Estimated by a model fitted to DFT

According to ML-HSE06, Ag on Hf's site next to Cu on Hf's site in HfO2 in Pca21 has a binding energy evaluated at the host's own trapped hole's level of 0.78 eV.

According to estimated HSE06, a complex of F on the N site and a Nb atom occupying a Ga site in wurtzite GaN has a fixed-charge binding energy (q = +2) of 0.51 eV.

At the estimated HSE06 level, the Fe_B substitutional defect with the Ca-on-B substitution as its nearest neighbour in hexagonal BN shows a binding energy associated with Ca_B(-1) + Fe_B(-1) → Ca_B–Fe_B(-2) of -0.29 eV.

According to ML-predicted HSE06, a complex of Ti at a Si site and a Na_i interstitial in 4H-SiC has a binding energy (positive if they attract) (Fermi level at mid-gap) of 0.35 eV.

At the ML-predicted HSE06 level, the Al_Hf-W_Zr complex in HfZrO4 in Pc (an ordered alloy) shows an energy released by the reaction Al_Hf(-1) + W_Zr(-1) → Al_Hf–W_Zr(-2) of -0.04 eV.

At the ML-estimated HSE06 level, a complex of Si replacing an Al atom and interstitial Ni in sapphire (Al2O3) shows a fixed-charge binding energy for Si_Al(-1) + Ni_i(0) → Si_Al–Ni_i(-1) of 1.66 eV.

According to surrogate HSE06, the Ti_Hf-Ni_i complex in hafnon, HfSiO4 has a binding energy associated with Ti_Hf(0) + Ni_i(+1) → Ti_Hf–Ni_i(+1) of 0.53 eV.

At the ML-predicted HSE06 level, a nearest-neighbor pair of an extra, interstitial Ni atom and S substituting for O in β-Ga2O3 shows a charge-neutral pair binding energy of 0.22 eV.

At the ML-estimated HSE06 level, the first-neighbour pair formed by the Fe-on-Al substitution and the Fe-on-Al substitution in wurtzite AlN shows a binding energy (positive if they attract) (Fe_Al(0) + Fe_Al(0) → Fe_Al–Fe_Al(0)) of 0.2 eV.

At the surrogate HSE06 level, Ga on the Al site paired with a Zr atom occupying an Al site in zinc-blende AlAs shows a binding energy (positive if they attract) (Ga_Al(0) + Zr_Al(+1) → Ga_Al–Zr_Al(+1)) of 0.05 eV.

At the ML-HSE06 level, a complex of interstitial Si and the Co interstitial at nearest-neighbour separation in diamond cubic Si in Fd-3m shows a binding energy (positive if they attract) (Co_i(+1) + Si_i(0) → Co_i–Si_i(+1)) of 1.04 eV.

According to surrogate HSE06, Sn on Ti's site next to interstitial Cu in tetragonal SrTiO3 has an equilibrium binding energy at mid-gap of -0.1 eV.